# Approximate values from a learned model

With ML-r²SCAN, we obtain for Sr3MnNbP5 (space group P-6m2, No. 187) a predicted Eg of 0.00 eV.